Estimates, from a fitted model

# ML-estimated static dielectric constant; ML-estimated thermal conductivity [W/(m K)]; ML-estimated characteristic Debye temperature [K]; ML-estimated isotropic shear modulus [GPa]
NiBa₂Si₂O₇ = 8.8 2.75 426 44.1
AlAs₀.₉₇Br₀.₀₃ = 10.3 31.4 376 39.8
LiSiBO₃.₆S₀.₄ = 5.6 6.7 673 53
PAl(HgO3)2 = 10.7 2.48 308 39.2
Al₃NdSb₄O₁₂ = 10.5 2.17 357 34.5
Zn5Sn2P6 = 15.6 2.97 346 42.1
Ca2BaCrO6 = 12.6 2.30 360 30.7
W₃CuCr₂Yb₂O₁₆ = 18.8 3.14 427 73